Approximate values from a learned model for materials that may not exist (not simulated directly).

With ML-r²SCAN+rVV10, we obtain for an In(101)/MgF2(101) stack (remark: this method failed a lab check) a work of adhesion W_ad (at most 2γ_metal) of 0.325 J/m^2.
With ML-r²SCAN+rVV10, we obtain for a Ru(0001)/CaWO4(112) stack (remark: this method failed a lab check) a work of adhesion W_ad (at most 2γ_metal) of 0.97 J/m^2.